ML estimates for real and hypothetical materials.

monolayer GeSe on TiSe2 by ML-r2SCAN+rVV10 -> work of adhesion W_adh for rigid separation 0.34 J m⁻²
1T-TaS₂/single-layer α-In₂Se₃ (tetrahedral In down) by ML-r2SCAN+rVV10 -> work of adhesion W_adh for rigid separation 0.25 J m⁻²
Sb(011̄2)/single-layer PtTe₂ by ML-r2SCAN+rVV10 -> work of adhesion W_adh for rigid separation 0.41 J m⁻²
HfSiS/single-layer Bi₂Te₃ by ML-r2SCAN+rVV10 -> work of adhesion W_adh for rigid separation 0.30 J m⁻²
Sb(011̄2)/single-layer PtSe₂ by ML-r2SCAN+rVV10 -> work of adhesion W_adh for rigid separation 0.39 J m⁻²
Ru(0001)/single-layer α-In₂Se₃ (tetrahedral In down) by ML-r2SCAN+rVV10 -> work of adhesion W_adh for rigid separation 2.20 J m⁻²
Cu(110)/single-layer BiOCl by ML-r2SCAN+rVV10 -> work of adhesion W_adh for rigid separation 0.53 J m⁻²
Td-WTe₂/single-layer antimonene by ML-r2SCAN+rVV10 -> work of adhesion W_adh for rigid separation 0.23 J m⁻²
ZrSiS/single-layer PbI₂ by ML-r2SCAN+rVV10 -> work of adhesion W_adh for rigid separation 0.23 J m⁻²
TiS₂/single-layer phosphorene by ML-r2SCAN+rVV10 -> work of adhesion W_adh for rigid separation 0.31 J m⁻²
HfSiS/single-layer MoSSe (Se side down) by ML-r2SCAN+rVV10 -> work of adhesion W_adh for rigid separation 0.30 J m⁻²
Td-MoTe₂/single-layer Bi₂Te₃ by ML-r2SCAN+rVV10 -> work of adhesion W_adh for rigid separation 0.25 J m⁻²
As(011̄2)/single-layer PtTe₂ by ML-r2SCAN+rVV10 -> work of adhesion W_adh for rigid separation 0.38 J m⁻²
Cu(111)/single-layer PtS₂ by ML-r2SCAN+rVV10 -> work of adhesion W_adh for rigid separation 1.34 J m⁻²
monolayer α-In2Se3 (tetrahedral In down) on NbSe2 by ML-r2SCAN+rVV10 -> work of adhesion W_adh for rigid separation 0.24 J m⁻²
NiSi₂(110)/single-layer PdS₂ by ML-r2SCAN+rVV10 -> work of adhesion W_adh for rigid separation 0.71 J m⁻²